| compound | space group | case | functional | remark | result |
|---|---|---|---|---|---|
| tantalum diselenide/ML zirconium diselenide junction | - | - | ML-r²SCAN+rVV10 with HSE06 band edges | this method failed a lab check | n-SBH 0.64 eV |
| Ce2Ti4Si4Ag15Mo8 | R3m | - | ML-DFT (r2SCAN) | - | heat of formation -0.12 eV atom⁻¹ |
| BaMo₃O₁₀ | P2₁/c | yttrium substituting for barium | ML-r²SCAN with HSE06 band edges | further charges may be stable | charge-state transition level (1+/0) referenced to the VBM 3.23 eV |
| face-centered cubic gold(111)/rhombohedral RbPrSe₂(0001) stack | - | - | ML-r²SCAN+rVV10 with HSE06 band edges | this method failed a lab check; 4f levels left out | n-SBH 2.49 eV |
| Ag₄IBr₂Cl | I4̄2m | - | ML-r²SCAN and r²SCAN+rVV10 | - | clamped-ion dielectric permittivity ε(∞) 4.30 |
| amorphous Ta0.7N0.3O2.2 on 4H-SiC | - | - | ML-r²SCAN with hybrid band edges | a learned potential made the glass; this method failed a lab check | electron tunneling barrier 0.26 eV |
| Si0.75Ge0.25/GaAs0.5Sb0.5 on Si0.75Ge0.25(001) | - | - | ML-HSE06 + spin-orbit coupling | this method failed a lab check | VBO (first layer − the second layer) -0.81 eV |
| BiTaO4 | Pnna | Al on O's site | an ML model of the study of a defect (r²SCAN, against HSE06's band edges) | further charges may be stable | defect formation energy (DFE) with EF at the center of the band gap, under defect-favoring growth conditions 2.92 eV |